film of Sb2Te3(0001) [R-3m] on LaCuOSe(102) [P4/nmm] by ML-r2SCAN+rVV10 with HSE06 band edges => valence-band edge of Sb2Te3 above that of LaCuOSe 0.1 eV
film of LiBr(110) [Fm-3m] on SiGe(110) [F-43m] by ML-r2SCAN+rVV10 with HSE06 band edges => valence-band edge of LiBr above that of SiGe -3.5 eV
film of LaSeF(10-10) [P63/mmc] on GeSe(100) [Pnma], coincidence cell 2 by ML-r2SCAN+rVV10 with HSE06 band edges => valence-band edge of LaSeF above that of GeSe -0.8 eV
P-4m2 AlGaAs2(100) [zincblende (110)] on R-3m CuAlO2(01-12) by ML-r2SCAN+rVV10 with HSE06 band edges => valence-band edge of AlGaAs2 above that of CuAlO2 1.2 eV
P212121 GeF2(011) on P21 Te2O5(10-1) by ML-r2SCAN+rVV10 with HSE06 band edges => valence-band edge of GeF2 above that of Te2O5 1.1 eV
film of SnTe(111) [Fm-3m] on CaAgAs(10-10) [P-62m] by ML-r2SCAN+rVV10 with HSE06 band edges => valence-band edge of SnTe above that of CaAgAs -0.2 eV
film of Mg2GeO4(110) [Fd-3m] on BaTiO3(010) [Amm2], coincidence cell 2 by ML-r2SCAN+rVV10 with HSE06 band edges => valence-band edge of Mg2GeO4 above that of BaTiO3 -0.5 eV
film of Bi2Te2S(0001) [R-3m] on Cu2CdSiSe4(110) [Pmn21], coincidence cell 2 by ML-r2SCAN+rVV10 with HSE06 band edges => valence-band edge of Bi2Te2S above that of Cu2CdSiSe4 -0.1 eV
film of Zn2V2O7(021) [C2/m] on Rb2PtS2(001) [Immm] by ML-r2SCAN+rVV10 with HSE06 band edges => valence-band edge of Zn2V2O7 above that of Rb2PtS2 -2.9 eV
film of ScPdSb(110) [F-43m] on CuGaS2(101) [I-42d] by ML-r2SCAN+rVV10 with HSE06 band edges => valence-band edge of ScPdSb above that of CuGaS2 1.2 eV
film of Bi2O2Se(112) [I4/mmm] on GaP(110) [F-43m] by ML-r2SCAN+rVV10 with HSE06 band edges => valence-band edge of Bi2O2Se above that of GaP -0.5 eV
film of MgF2(110) [P42/mnm] on GeAsSe(001) [Pnna] by ML-r2SCAN+rVV10 with HSE06 band edges => valence-band edge of MgF2 above that of GeAsSe -5.2 eV
film of SrTiO3(100) [Pm-3m] on BaMg2Bi2(10-11) [P-3m1] by ML-r2SCAN+rVV10 with HSE06 band edges => valence-band edge of SrTiO3 above that of BaMg2Bi2 -3.7 eV
I4/mmm Th2N2Te(103) on F-43m GaAs(110) by ML-r2SCAN+rVV10 with HSE06 band edges => valence-band edge of Th2N2Te above that of GaAs -0.3 eV
film of WSe2(0001) [P63/mmc] on Bi2O2Te(101) [I4/mmm] by ML-r2SCAN+rVV10 with HSE06 band edges => valence-band edge of WSe2 above that of Bi2O2Te -0.7 eV
Fd-3m ZnGa2O4(110) on F-43m GaSb(110) by ML-r2SCAN+rVV10 with HSE06 band edges => valence-band edge of ZnGa2O4 above that of GaSb -3.6 eV
film of ZnS(110) [F-43m] on MoSe2(0001) [P63/mmc] by ML-r2SCAN+rVV10 with HSE06 band edges => valence-band edge of ZnS above that of MoSe2 -1.4 eV
film of CaSb2O6(10-11) [P-31m] on BN(0001) [P63/mmc] by ML-r2SCAN+rVV10 with HSE06 band edges => valence-band edge of CaSb2O6 above that of BN -2.2 eV
Cmcm La3TaO7(100) on P63mc GaN(11-20) by ML-r2SCAN+rVV10 with HSE06 band edges => valence-band edge of La3TaO7 above that of GaN -0.7 eV
film of KLaTe2(10-14) [R-3m] on MgCl2(0001) [P-3m1] by ML-r2SCAN+rVV10 with HSE06 band edges => valence-band edge of KLaTe2 above that of MgCl2 4.4 eV
film of Ba3P2O8(0001) [R-3m] on MgTe(10-10) [P63mc] by ML-r2SCAN+rVV10 with HSE06 band edges => valence-band edge of Ba3P2O8 above that of MgTe -1.5 eV
film of PrOCl(001) [P4/nmm] on MoS2(0001) [P63/mmc] by ML-r2SCAN+rVV10 with HSE06 band edges (remark: 4f levels left out) => valence-band edge of PrOCl above that of MoS2 -2.3 eV
film of TlCl(100) [Pm-3m] on BAs(111)B [F-43m] by ML-r2SCAN+rVV10 with HSE06 band edges => valence-band edge of TlCl above that of BAs -0.8 eV
film of CdP2(100) [Pna21] on Ca4Sb2O(001) [I4/mmm] by ML-r2SCAN+rVV10 with HSE06 band edges => valence-band edge of CdP2 above that of Ca4Sb2O -0.6 eV